monoclinic S3SeSnSr3 in Cm, no. 8 (at 300 K) was studied in ML-r²SCAN+rVV10, where its k_L (no isotope scattering) equals 2.49 W/m-K.

Within ML-r²SCAN, monoclinic K5O12Sc3 in P2_1, no. 4 (temperature: 300) is found to have a Tr(κ_L)/3 of the isotopically pure material at 300 K (BTE, r2SCAN functional) of 1.39 W/m-K.

orthorhombic CuHfLiSe3 in Pnma, no. 62 (at 300 K) was studied in ML-r²SCAN, where its k_L (no isotope scattering) equals 1.73 W/m-K.

hexagonal NiO3Sr in P6_3mc, no. 186 was studied in ML-r²SCAN, where its Tr(κ_L)/3 of the isotopically pure material at 300 K (BTE, r2SCAN functional) equals 12.6 W/m-K.

hexagonal In2K3O3Rb3Te3 in P6_3mc, no. 186 (at 300 K) was studied in ML-r²SCAN+U, where its k_L (no isotope scattering) equals 0.74 W/m-K.

Within ML-r²SCAN, monoclinic As3Cs2NaO9 in P2_1/c, no. 14 (at 300 K) is found to have a k_L (no isotope scattering) of 0.57 W/m-K.

Within ML-r²SCAN, tetragonal B2CuO4 in I4cm, no. 108 (at 300 K) is found to have a k_L (no isotope scattering) of 9.8 W/m-K.

Within ML-r²SCAN, trigonal Cd2Mg8S9Se in P3m1, no. 156 (temperature: 300) is found to have a Tr(κ_L)/3 of the isotopically pure material at 300 K (BTE, r2SCAN functional) of 12.0 W/m-K.

Within ML-r²SCAN, K5Pb2F13 in C2/m (at 300 K) is found to have a k_L (no isotope scattering) of 0.73 W/m-K.

Within ML-r²SCAN, monoclinic Se2Zn in C2/m, no. 12 (temperature: 300) is found to have a Tr(κ_L)/3 of the isotopically pure material at 300 K (BTE, r2SCAN functional) of 1.53 W/m-K.

Within ML-r²SCAN, rhombohedral O12SeY6 in R-3, no. 148 (temperature: 300) is found to have a Tr(κ_L)/3 of the isotopically pure material at 300 K (BTE, r2SCAN functional) of 5.9 W/m-K.

Within ML-r²SCAN, orthorhombic MoO5V in C222, no. 21 (at 300 K) is found to have a k_L (no isotope scattering) of 7.9 W/m-K.

Within ML-r²SCAN+rVV10, monoclinic Ag6GeIn2Se4Te3 in C2/c, no. 15 (at 300 K) is found to have a k_L (no isotope scattering) of 0.297 W/m-K.

monoclinic S4TaY in C2/c, no. 15 (at 300 K) was studied in ML-r²SCAN+rVV10, where its k_L (no isotope scattering) equals 3.3 W/m-K.

Within ML-r²SCAN+U, rhombohedral Hg4NiO6 in R-3c, no. 167 (at 300 K) is found to have a k_L (no isotope scattering) of 3.15 W/m-K.

Within ML-r²SCAN+rVV10, triclinic K6Mn3S24Se2Zr10 in P-1, no. 2 (at 300 K) is found to have a k_L (no isotope scattering) of 1.47 W/m-K.

trigonal Ba3La16Mg21N32 in P3m1, no. 156 (at 300 K) was studied in ML-r²SCAN, where its k_L (no isotope scattering) equals 2.79 W/m-K.

Within ML-r²SCAN, triclinic As3In4La2N3 in P1, no. 1 is found to have a Tr(κ_L)/3 of the isotopically pure material at 300 K (BTE, r2SCAN functional) of 4.0 W/m-K.

Within ML-r²SCAN, Pr4Ho2Zn3Te4S8 in Pnma (at 300 K) is found to have a k_L (no isotope scattering) of 1.28 W/m-K.

Within ML-r²SCAN, monoclinic Ag2Se3SiSrTe in Cm, no. 8 is found to have a Tr(κ_L)/3 of the isotopically pure material at 300 K (BTE, r2SCAN functional) of 0.45 W/m-K.

tetragonal AlMg2N4Sb in I-4, no. 82 (at 300 K) was studied in ML-r²SCAN, where its k_L (no isotope scattering) equals 57 W/m-K.

tetragonal Cl6FMnNa4 in I-4m2, no. 119 (at 300 K) was studied in ML-r²SCAN+U, where its k_L (no isotope scattering) equals 0.87 W/m-K.

FeHPO3 in P63/mmc (at 300 K) was studied in ML-r²SCAN+rVV10, where its k_L (no isotope scattering) equals 5.5 W/m-K.

Ca2Ge in Pnma was studied in ML-r²SCAN, where its Tr(κ_L)/3 of the isotopically pure material at 300 K (BTE, r2SCAN functional) equals 1.82 W/m-K.